formula & space group & theory & least unscreened plasma energy over polarisations [eV] \\
\hline
HfTi2Ir3 & P4/mmm & ML-r2SCAN meta-GGA & 3.29 \\
Hf₂ReRh intermetallic & P4/mmm, no. 123 & ML-r2SCAN meta-GGA & 3.44 \\
Zr₂NbSn intermetallic & P4/mmm, no. 123 & ML-r2SCAN meta-GGA & 3.38 \\
copper ruthenium oxide CuRu₂O₆ & P4₂/mnm, no. 136 & ML-r2SCAN meta-GGA & 1.30 \\
La₂NiAu₃Al₄ intermetallic & P4̄m2, no. 115 & ML-r2SCAN meta-GGA & 2.89 \\
Cu₂AlZn₃ intermetallic & Cmmm, no. 65 & ML-r2SCAN meta-GGA & 7.46 \\
LaPdCu2Sn4 & R-3m & ML-r2SCAN meta-GGA & 3.11 \\
Fe2CuPd3 & Cmmm & ML-r2SCAN meta-GGA & 5.55 \\
Y20InCu9Ge4Ir3 & P4/mmm & ML-r2SCAN meta-GGA & 1.96 \\
manganese rhodium iron nitride MnRh₂FeN & P4/mmm, no. 123 & ML-r2SCAN meta-GGA & 3.17 \\
Mn3FeSe6 & P41 & ML-r2SCAN meta-GGA & 1.34 \\
Ga₃Fe₂Sn₉Ru₆ intermetallic & R3̄m, no. 166 & ML-r2SCAN meta-GGA & 1.71 \\